Rough figures, taken from calculations and perturbed at random

compound & system & theory & remark & (3+/2+) charge transition level above the VBM [eV] \\
\hline
monoclinic HfO₂ & sulfur dopant on an oxygen site adjacent to an interstitial fluorine atom (S_O–Fᵢ) & approximate HSE06 hybrid DFT & S_O–F_i(+3) can rearrange into a lower defect; S_O–F_i can rearrange into a lower defect; the host may rearrange around S_O–F_i(+3) & 1.23 \\